Properties predicted by machine learning for known or invented materials (not first-principles results)

At the ML-r2SCAN+rVV10 with HSE06 band edges level, Te vacancy in Sr2SeTe (R-3m) (in the growth that favours it most) (remark: further charges may be stable) shows a defect formation energy with E<sub>F</sub> halfway between the VBM and CBM of -0.47 eV.
At the ML-r²SCAN level, CrPd<sub>5</sub>Se<sub>8</sub> (F-43m, cubic) shows a Drude plasma energy ħΩ_p of 2.27 eV.